Task: estimate the ML-r2SCAN result for a neutral O vacancy defect (VO) in manganotapiolite (manganese(II) tantalate) (O-rich limit).
Answer: energy of formation 6.47 eV